1. AgCuIn2Sn2S8 (Imm2), interstitial H: an ML model of the study of a defect (r2SCAN+rVV10, against HSE06's band edges) (remark: further charges may be stable) defect formation energy for a midgap Fermi level, minimized over the allowed atomic chemical potentials 0.78 eV
2. Dy2O2Te (101) [I4/mmm] covered by Ti2AlC (0001) [P63/mmc]: ML-r2SCAN+rVV10 with HSE06 band edges (remark: this method failed a lab check; 4f levels left out) n-type SBH -0.06 eV
3. Ti2AsTe2 bilayer: ML-r2SCAN+rVV10 (remark: this method failed a lab check) ideal work of separation 0.371 J m-2
4. crystalline Ru3Al electrode on Al2O3: ML-r2SCAN (remark: a learned potential made the glass) rigid work of separation 1.62 J m-2
5. (221)-oriented Cu2Sr2O surface (#227): ML-r2SCAN+rVV10 γ_surf 0.71 J m-2
6. Ni4IrPt4 (#139): ML-r2SCAN estimated band gap E_g 0.00 eV
7. GaV3O9 (#26): ML-r2SCAN high-frequency relative permittivity 4.07
8. HgF2 (#62), oxygen at the fluorine position: ML-r2SCAN with HSE06 band edges (remark: further charges may be stable) (0/−) defect level above the top of the valence band 2.18 eV
9. BaPdO3 (#12), oxygen vacancy diffusion, ion charge: -2, path: the easiest: ML-HSE06 on a learned potential's paths E_mig 1.23 eV
10. Tl5AcTe4 (#12), tellurium-on-thallium antisite defect: ML-HSE06 (remark: further charges may be stable) (+/0) defect level above the top of the valence band 0.31 eV
11. Ba5Ir4As4Br2F4 (Ima2): ML-r2SCAN+rVV10 E_f -2.11 eV per atom
12. P41212 SiO2(001) on I-42d CuGaSe2(103): ML-r2SCAN+rVV10 with HSE06 band edges barrier height for holes going from SiO2 to CuGaSe2 -3.60 eV
13. Pnma BaCu2S2(100) on R-3 MgTiO3(0001): ML-r2SCAN+rVV10 (remark: this method failed a lab check) work of separation W_sep 1.25 J m-2
14. BeGa4S7 (#44): ML-r2SCAN E_f -0.85 eV per atom
15. (101)-oriented BeAl2GeAs4 surface (#121): ML-r2SCAN γ_surf 1.03 J m-2
16. V12Si6NiIr3 (#99): ML-r2SCAN E_f -0.59 eV per atom
17. Fr2Li2PuO4 (#35): ML-r2SCAN effective mass of a hole (m*_h) 14.0 m_0
18. BaHI (001) [P4/nmm]/CdAs2O6 (10-10) [P-31m]: ML-r2SCAN+rVV10 with HSE06 band edges barrier height for holes going from BaHI to CdAs2O6 3.83 eV
19. InAl2Sb3 (#9), tellurium at the antimony position: ML-r2SCAN+rVV10 with HSE06 band edges (remark: further charges may be stable) (0/−) defect level above the top of the valence band 1.45 eV
20. film of Al (111) on LaPO4 (010): ML-r2SCAN+rVV10 with HSE06 band edges n-type SBH 2.75 eV
21. Zn2Ir (#62), interchange of one Ir atom and one Zn atom, charge: 0: ML-r2SCAN close anti-site pair energy 0.85 eV
22. BaMo4O8(PO4)2 (#121): ML-r2SCAN+U ε_s 9.1
23. SiO2 (101) [I-42d] covered by Pt (111) [Fm-3m], lattice match 2: ML-r2SCAN+rVV10 with HSE06 band edges (remark: this method failed a lab check) n-type SBH 4.08 eV
24. Mn2O(InO3) (#14), (10-1) facet, from the bulk band edges: ML-HSE06 valence band maximum below the vacuum level 5.55 eV
25. V3Ru electrode on SiO2: ML-r2SCAN (remark: a learned potential made the glass; this method failed a lab check) WF_eff 4.02 eV
26. ML GaS/Ti (0001) interface: ML-r2SCAN+rVV10 with HSE06 band edges (remark: this method failed a lab check) n-type SBH 1.71 eV
27. YFeSn3Sb (#227): ML-r2SCAN estimated band gap E_g 0.00 eV
28. Ta4BeB3 (#25), boron vacancy diffusion, path: the easiest: ML-r2SCAN on a learned potential's paths E_mig 2.50 eV
29. CsRh3S5 (#12): ML-r2SCAN high-frequency relative permittivity 14.2
30. ScAs on AlSb(001): ML-r2SCAN γ_int 0.92 J m-2
31. ThNiAg (#63): ML-r2SCAN shear modulus 31.6 GPa
32. Zr3TiAs2 (#71): ML-r2SCAN+rVV10 estimated band gap E_g 0.00 eV